Surrogate-model predictions

{"compound": "monoclinic HfO2", "system": "nearest-neighbor pair of a Fe_i interstitial and an extra, interstitial cobalt atom", "method": "estimated HSE06", "defect-pair binding energy for Co_i(+1) + Fe_i(0) → Co_i–Fe_i(+1) [eV]": 0.44}